Estimates, from a fitted model

compound | ML-estimated band gap E_g [eV]
Ba0.3Sr0.7ZnS2 3.21
BaTiHgS4 2.43
Lu2CrYO6 3.14
SmCd4Y3O10 3.66
Ta3CoNiC4N9 2.09
Al2Ag2Bi1.8V0.2S3Cl8 1.93
Ca3Fe4S9 0.81
Li3TaTe3Se [Pmn21, No. 31] 1.98
La3CuAsSe7 1.67
Na0.9Ag0.1I 4.57
Ba0.58Cd0.42Se 2.42
Ga0.05Al0.95P 2.49
AgInOS 1.80
Rb5Na6(BTe2)11 [C2] 1.93
BaPr2CuSe5 [I4/mcm, No. 140] 1.54
Ge3O8Ti 3.57
Sr2Ir2PdS6 1.08
Te0.2CuI2Se3.8 1.29
CaCe2Te4 1.38
CsCu(BO2)3 3.07
AgDySe2 1.76
LiEuHoPO6 3.05
Y2Te3O12 3.47
Ba1.93Mg0.07NiWO6 3.22
La3InNiSe7 1.30
GeO1.25S0.75 4.20
LiGa0.88Al0.12Te2 2.13
Tl0.201Cs0.8Ga4.386Te8.613 1.17
Sb0.94Tb0.06SI 1.83
Na2MnGe2S6 2.44
Li2Fe0.98Ni0.02Sn3Te8 0.40
K2Ge0.04Sn0.96Au2S4 2.76